{"formula": "B28H16Cu2FeN12", "sg": "P-1", "case": "S on N's site", "xc": "ML-r2SCAN+rVV10 with HSE06 band edges", "remark": "further charges may be stable", "transition level below conduction band (+1/0) [eV]": 1.17}
{"formula": "monoclinic PbAu8In2", "sg": "C2/m", "xc": "ML-DFT-r2SCAN", "interband ε2 (1 eV)": 55.8}